Estimated by a model fitted to DFT

{"compound": "monoclinic HfZrO4(10-2) [ferroelectric hafnia (210)] covered by rhombohedral B13C2(01-12)", "method": "ML-predicted r2SCAN+rVV10", "remark": "this method failed a lab check: work of separation", "work of separation W_sep [J/m^2]": 3.2}